crystal & space group & method & Debye temperature [K] \\
\hline
orthorhombic Sr$_6$Ag$_2$In & Fmmm, No. 69 & ML-r2SCAN & 168 \\
triclinic TaV$_4$AsF$_{24}$ & P$\bar{1}$, No. 2 & ML-r²SCAN+rVV10 & 285 \\
tetragonal SrAlZnGa$_2$ & I$\bar{4}$m2, No. 119 & ML-r2SCAN & 360 \\
Sr12Ac3ErV3P3O12 & I4mm & ML-r2SCAN & 347 \\